Machine-learning estimates, not calculations

With ML-r²SCAN+rVV10, we obtain for Cmcm CaTi2O4(001) on Pm-3m Cu3Au(110) a work of separation of 1.53 J/m². Calculations on TiRu(111) covered by TmTl(100) with ML-r²SCAN+rVV10 yield a work of separation of 3.78 J/m². With ML-r²SCAN+rVV10, we obtain for Al3Sc(111) on TaN-ended TaN(0001) (ε-TaN structure) (remark: this method has passed no lab check, and failed one on pairs that react) a work of separation of 2.68 J/m². Calculations on P63/mmc Hf(10-11) on I41/amd MoB(001) with ML-r²SCAN+rVV10 yield a work of separation of 4.77 J/m².